monoclinic ZnCsH₃ in P2₁/c, monoclinic by ML-hybrid DFT (HSE06) => electronic part of the relative permittivity (εel) 2.92
orthorhombic TaLa₃O₇ in Cmcm, orthorhombic, Zr substituting for La by an ML model of the study of a defect (r²SCAN, against HSE06's band edges, with one trapped carrier's self-interaction removed) (remark: further charges may be stable) => defect formation energy for a midgap Fermi level, minimized over the allowed atomic chemical potentials -0.48 eV
tetragonal IrRuYSi₂ in I-4m2, tetragonal by ML-DFT (r2SCAN) => modulus of elasticity in shear 108 GPa
monoclinic Rh₃Zr₂Si₅ in C2/c, monoclinic, (20-1) surface by ML-DFT (r2SCAN) => work function 4.47 eV